Surrogate-model predictions

P4/nmm ZrSiS(001) on I-42d CuBS2(101) by estimated r2SCAN+rVV10 (remark: this method failed a lab check: work of separation) -> separation work 0.59 J/m2
P-3m1 Ho2O2Se(01-11) on I-42m Cu2ZnGeS4(001) by estimated r2SCAN+rVV10 -> separation work 0.63 J/m2